Machine-learning estimates, not calculations

Within surrogate HSE06 hybrid DFT, the B-Sb pair (B$_\text{Ga}$–Sb$_\text{Ga}$) in wurtzite gallium(III) nitride in P6$_{3}$mc is found to have an E$_{bind}$ (isolated defects minus complex) for (B$_\text{Ga}$-Sb$_\text{Ga}$)$^{2+}$ from B$_\text{Ga}^{0}$ + Sb$_\text{Ga}^{2+}$ of 0.17 eV.